- orthorhombic CaTeO4 in #63, point defect Li_Ca: ML-DFT-HSE06 (remark: further charges may be stable) transition level above valence band (0/-1) 1.0 eV
- orthorhombic Cd2SiO4 in #62: ML-DFT-r2SCAN (remark: without LO-TO splitting) highest zone-center phonon 962 cm⁻¹
- interface between Y5Ge3 and gallium phosphide (100): ML-DFT-r2SCAN interface energy -0.7 J/m²
- In0.9375Al0.0625As0.875Sb0.125–AlAsSb (Sb fraction 0.5) heterointerface, (110) orientation, at the in-plane lattice constant of Ge: ML-HSE06 + spin-orbit coupling (remark: this method failed a lab check) hole barrier from the first layer into the second 0.3 eV